| crystal | symmetry | method | real part of the refractive index |
|---|---|---|---|
| YAu8Sc7S16 | R-3m | ML-r2SCANh, of the electrons alone, at long wavelengths | 2.54 |
| Y3CuSiS7 | P63 | ML-HSE06 | 2.54 |